Rough figures, taken from calculations and perturbed at random.

The migration energy barrier Em parallel to the (0 0 1) plane that approximate DFT-r2SCAN assigns to Ru_i diffusion in AlN (charge state +1, unpaired electrons: 1) (remark: r2SCAN's barrier changed by +0.38 eV from the smaller supercell to the larger, so it may not be converged in the cell's size; The lowest form's or the saddle's largest moves, in the smaller cell and then in HSE06, add up to over 0.8 Å, so HSE06's value is less sure) is 1.8 eV.
The predicted metastable E(-1/-2) - E_VBM for the P_Si–P_Si center in HfSiO4 (I4_1/amd, #141), using approximate DFT-HSE06, is 5.47 eV.
Density functional theory with approximate r2SCAN+rVV10 with HSE06 band edges puts the conduction band offset ΔEc (positive if lower in MoSTe) for PdS2/MoSTe bilayer at about -0.8 eV.
Our approximate r2SCAN with HSE06 band edges estimate of the p-type barrier height for the Ag3Sb–CdTe (001) interface (remark: this method failed its lab check) is 0.4 eV.
For a system consisting of the ScSn2–Ge (110) interface (remark: this method failed its lab check), the approximate r2SCAN with HSE06 band edges n-type barrier height is about 0.4 eV.
The table lists the approximate r2SCAN with HSE06 band edges n-type barrier height for Ni2Si on Si(111), with segregated Ga (remark: this method failed its lab check) as -0.06 eV.
